Sr₂PdAs₂(112) surface [No. 71] / ML-DFT-r2SCAN / surface formation energy: 0.70 J m⁻²
interface of InAsP (P fraction 0.375) with InAsP (P fraction 0.75) on a (001) AlAs₀.₄₃₇₅Sb₀.₅₆₂₅ substrate / ML-HSE06 with spin–orbit coupling (remark: this method failed a lab check) / conduction band offset (InAs₀.₂₅P₀.₇₅ relative to InAs₀.₆₂₅P₀.₃₇₅): 0.18 eV
Tb₂Ta₄Ni₄B₄C₅ [No. 1] / ML-DFT-r2SCAN / shear modulus: 140 GPa
non-crystalline Si₃₀.₂La₄.₉Mg₂.₆O₄₆.₁N₁₆.₂ / ML-DFT-HSE06 (remark: a learned potential made the glass) / estimated electronic band gap taking tail states into account: 4.58 eV